Task: estimate the ML-r2SCAN meta-GGA result for ZrCu3 [P63/mmc].
Answer: resistivity at 300 K 32.4 μΩ cm

Task: estimate the ML-r2SCAN meta-GGA result for the (201) surface of Rb3SnTe3 [C2/m].
Answer: surface energy 0.19 J/m2

Q: What does ML-r²SCAN+rVV10 give for amorphous Zr52La24Ti18Hf6 oxide (remark: a learned potential made the glass)?
A: The density is 5.70 g/cm³.

Task: estimate the ML-r2SCAN meta-GGA result for amorphous Mo67B33 (remark: a learned potential made the glass).
Answer: formation energy -0.02 eV/atom

Q: What does ML-r²SCAN+rVV10 with HSE06 band edges give for single-layer PtTe2/Mo(111) (remark: this method failed a lab check)?
A: The electron barrier is 1.14 eV.

Q: What does ML-DD-RSH-CAM give for the Sn(B) defect in K3BAs2 [C2/c] (remark: further charges may be stable)?
A: The transition level above valence band (+1/0) is 1.01 eV.

Task: estimate the ML-r2SCAN meta-GGA result for a (11-1) slab of AlVO4 [P2/c].
Answer: ionization potential 7.69 eV

Q: What does ML-r²SCAN+rVV10 give for NaErTe2 [R-3m]?
A: The bulk modulus is 35.3 GPa.

Q: What does ML-r²SCAN+rVV10 give for the Si_Se + Se_Si antisite pair in SiSe2 [I-42d] (charge: 0)?
A: The energy to exchange two nearby atoms is 4.61 eV.

Q: What does an ML model of a dielectric-dependent hybrid + spin-orbit coupling give for the junction between β-(AlxGa1−x)2O3 (x = 0.125) and β-AlxIn1−xGaO3 (x = 0.5), (010) orientation, at the in-plane lattice constant of β-Ga2O3 (remark: this method failed a lab check)?
A: The electron barrier from the first layer into the second is -0.36 eV.

Task: estimate the ML-r²SCAN+rVV10 result for Cs3Mo2Br9 [P63/mmc] (at 300 K).
Answer: isotopically pure lattice thermal conductivity 0.43 W/(m K)

Task: estimate the ML-r²SCAN+rVV10 with HSE06 band edges result for single-layer HfS2/Y(10-10) (remark: this method failed a lab check).
Answer: electron barrier 0.38 eV

Task: estimate the ML-r²SCAN+rVV10 result for the neutral V(Th) defect in ThYSe2 [P4/mmm] (Th-rich).
Answer: formation energy 0.66 eV

Task: estimate the ML-r2SCAN meta-GGA result for BeN/a-Al2O3 (remark: a learned potential made the glass; this method failed a lab check).
Answer: effective work function 3.79 eV

Task: estimate the ML-r2SCAN meta-GGA result for U(C2O4)(OH)2 [C2/c] (at 300 K).
Answer: isotopically pure lattice thermal conductivity 2.73 W/(m K)

Q: What does ML-HSE06 hybrid DFT give for LaYO2Te [I4mm]?
A: The electronic permittivity is 6.09.

Q: What does ML-RPBE give for the (10-10) surface of Ta2FeAl3 [P63/mmc]?
A: The adsorption energy of H by RPBE is -0.71 eV.

Q: What does ML-r²SCAN with hybrid band edges give for the interface between a-Ba0.7Nd0.3O1.15 and 4H-SiC (remark: a learned potential made the glass; this method failed a lab check; 4f levels left out)?
A: The electron barrier is -0.46 eV.

Task: estimate the ML-r2SCAN meta-GGA result for Zr2AuZn2 [P4/mbm].
Answer: predicted band gap 0.00 eV

Task: estimate the ML-DFT (PBEsol) result for Al5Tl18Cu5 [C2/c].
Answer: bulk modulus 45.9 GPa

Task: estimate the ML-r²SCAN+rVV10 result for amorphous Ti71Hf29 oxide (remark: a learned potential made the glass).
Answer: Young's modulus 131 GPa

Q: What does ML-HSE06+D3 give for CuBe2GaS4 [I-42m]?
A: The predicted band gap is 3.38 eV.

Task: estimate the ML-HSE06 hybrid DFT result for a-La₀.₅₉Si₀.₃₂Ti₀.₀₅Y₀.₀₄Ox (remark: a learned potential made the glass).
Answer: predicted gap with tail states 5.23 eV

Task: estimate the ML-r2SCAN meta-GGA result for CuZnZrTe3 [Fm-3m].
Answer: shear modulus 18.9 GPa

Task: estimate the ML-r2SCAN meta-GGA result for a single silver impurity atom in Hf [P63/mmc].
Answer: heat of solution from its element 0.45 eV

Task: estimate the ML-r²SCAN+rVV10 result for Zn2ICl3 [Pmm2].
Answer: formation energy -1.19 eV/atom

Q: What does ML-r²SCAN+rVV10 give for bilayer TaS3 (remark: this method failed a lab check)?
A: The work of separation is 0.345 J/m².

Q: What does ML-r2SCAN meta-GGA give for amorphous SiSrYOxNy (Si:Sr:Y = 60:25:15, O:N = 95:5) (remark: a learned potential made the glass)?
A: The predicted gap with tail states is 4.05 eV.

Task: estimate the ML-HSE06 hybrid DFT result for Rb2HgSiTe4 [R-3].
Answer: predicted band gap 1.85 eV

Task: estimate the ML model of a dielectric-dependent hybrid + spin-orbit coupling result for the junction between BiAlxLu1−xO3 (x = 0.25) and BaxPb1−xTiO3 (x = 0.5), (001) orientation, at the in-plane lattice constant of CaZrO3 (remark: this method failed a lab check).
Answer: electron barrier from the first layer into the second -1.09 eV

Task: estimate the ML-HSEsol result for Cs3RbSi2As4 [I222].
Answer: static dielectric constant 9.4

Task: estimate the ML-vdW-DF-cx result for AlRhBi [I-4m2].
Answer: formation energy -0.38 eV/atom